Approximate values: calculated results with some random noise added.

In this work, the metastable E<sub>CBM</sub> - E(0/-) for a nearest-neighbor S<sub>O</sub>–Sn<sub>Hf</sub> pair in baddeleyite-type HfO<sub>2</sub> (remark: a level of S_O–Sn_Hf may be missing) at the approximate HSE06 hybrid DFT level is 0.8 eV.
Method: approximate r2SCAN meta-GGA; property: upper bound on the 3D migration barrier; structure: interstitial Li (Li<sub>i</sub>) diffusion in rutile GeO<sub>2</sub> (q = +1); value: about 3.03 eV.
The entry for vacancy-assisted diffusion of substitutional Mn on Ta sites in bcc Ta records the approximate r2SCAN meta-GGA vacancy formation energy as about 3.40 eV.
The n-SBH change for the aluminum dopant replacing silicon at site 3 of atomic plane 5 (coordinated by 4 Si) at the interface between silicon and amorphous Ti<sub>0.50</sub>Si<sub>0.50</sub>, wide sample 3, according to approximate HSE06 (VASP, unrelaxed), is about 0.4 eV.
For reference, the approximate r²SCAN+rVV10 with HSE06 band edges conduction band step from BAs to K<sub>2</sub>PdCl<sub>4</sub> for BAs (110) covered by K<sub>2</sub>PdCl<sub>4</sub> (001) is 1.06 eV.
The approximate HSE06 hybrid DFT pairing energy (energy cost of separating the pair) for neutral defects for a nearest-neighbor C<sub>As</sub>–V<sub>As</sub> pair in AlAs is about 2.55 eV.
Within the approximate r2SCAN meta-GGA approximation, the energy relative to the main interface site (Ge site, third atomic layer of Si<sub>0.75</sub>Ge<sub>0.25</sub>) for Zn in place of Ge or Si at the interface of Si on Si0.75Ge0.25(001) (1.66×10¹⁴ per cm²) (remark: the alloy is an ordered stand-in) takes the value about 0.12 eV.
For the GB segregation free energy of the Ir impurity in Cu at T = 750 K, approximate r2SCAN meta-GGA yields about -0.21 eV.
Here the E<sub>mig</sub> for 3D diffusion for interstitial Co (Co<sub>i</sub>) diffusion in MgO (q = +1, unpaired electrons: 2) is given by approximate r2SCAN meta-GGA as 0.3 eV.
The approximate HSE06 hybrid DFT prediction for the metastable E<sub>CBM</sub> - E(-/2-) of a nearest-neighbor Al<sub>C</sub>–Si<sub>C</sub> pair in diamond (C) is about -0.1 eV.
Entry for the Be impurity in Ir at T = 900 K: approximate r2SCAN meta-GGA lowest site segregation energy ΔE<sub>seg</sub> = -1.34 eV.
At the approximate HSE06 + spin-orbit coupling level, the n-SBH change for P for Ge in plane 4 (site 4, with 1 Ge and 3 Si as neighbours) at a contact of amorphous Ti0.33(Si,Ge)0.67 on Si0.5Ge0.5, sample 2 is about -0.74 eV.
Next is Al- or Ga-site Sc at the AlN-on-GaN(0001) interface (2.85×10¹⁴ per cm²), where approximate HSE06 hybrid DFT puts the E(solute at interface) − E(solute in bulk AlN) at about 0.0 eV.
